zinc metaarsenite (No. 135); ML-hybrid DFT (HSE06); predicted band gap: 4.5 eV
Cs2ZnSn (P3121); ML-DFT (r2SCAN); hole mass: 2.0 m_e
YSi₂(001) (I4₁/amd) covered by Pt(110) (Fm-3m), coincidence cell 2; ML-r2SCAN+rVV10 (remark: this method failed a lab check); work of separation: 5.3 J/m²
NpAuNa₂O₆ (No. 12); ML-r2SCAN+rVV10; bulk modulus: 61 GPa
CrYCaAs₂ (No. 186), (10-10) surface; an ML model of the study of adsorption in HSE06+D4 (starting from r2SCAN's structures); adsorption energy of CO by HSE06+D4: -1.4 eV
Ru(11-20)/1L-antimonene junction; ML-r2SCAN+rVV10; unrelaxed work of separation: 4.7 J/m²
two-layer TaMn₂Se₂; ML-r2SCAN+rVV10 (remark: this method failed a lab check); work of separation: 0.36 J/m²
glassy Ge–Si–Se (27 at.% Ge, 14 at.% Si and 59 at.% Se); ML-r2SCAN with HSE06's shift (remark: a learned potential made the glass; this method failed a lab check); predicted Tauc gap: 1.5 eV